Estimates, from a fitted model

Columns: ML-estimated forbidden gap [eV]; ML-estimated modulus of compression [gigapascals]; ML-estimated thermal conductivity [W/(m K)]; ML-estimated formation enthalpy [eV/atom]; ML-estimated shear modulus [GPa]
Ba5In4Te4S6.58Se0.42 (Imm2): 2.11, 37, 0.60, -1.5, 17
Ag2FeSnSe4: 1.02, 48, 0.72, -0.31, 15
ZnGeSb2: 0.54, 57, 7.4, -0.08, 29
GaBiI (P-3m1): 1.23, 22, 1.34, -0.37, 11
Cs4HHg0.9O0.5Se4Sr0.1 (P21/c): 1.74, 15, 0.340, -1.0, 6.8
Cs0.9Na0.1Cl: 7.90, 18, 0.56, -2.3, 9
Cs4WO5: 3.86, 35, 0.72, -2.1, 12
Rb4CoSb1.84Bi0.16Br12 (C2/m): 1.86, 16, 0.336, -1.2, 7.5
CsLuCdS3: 3.22, 30, 1.10, -1.6, 17
AgAl3Se5 (P1): 2.90, 47, 1.02, -0.9, 20
Cs2HfAg2Te4 (C222): 1.94, 18, 0.426, -0.9, 10
LaCr4ClO8: 2.32, 130, 3.21, -2.5, 56
TeF: 1.90, 22, 2.11, -1.2, 12
Ba2MnGe2O7: 3.64, 80, 2.05, -2.5, 32
Sn0.35Te0.1Pb0.65Se0.9: 0.12, 49, 0.92, -0.45, 25
CoSbSCl2 (Cmcm): 1.59, 31, 1.29, -0.69, 16
K7La3Nb6S2O29: 3.82, 66, 1.20, -2.8, 37
Li2GeSeO6: 4.89, 80, 4.00, -1.7, 52
Ni0.3Cu0.7N2C2S2: 1.76, 16, 2.89, 0.21, 10
Ba2Fe4Se3S0.6Te2.4: 0.30, 34, 1.17, -0.9, 17
Pd0.9Rh0.1Se2: 0.60, 46, 5.3, -0.29, 23
NaVCoO4 (R-3): 1.93, 75, 2.62, -2.1, 36
Pr3WO6F3: 3.65, 120, 1.64, -3.5, 53
La2V2IH9: 1.62, 47, 2.88, -0.60, 32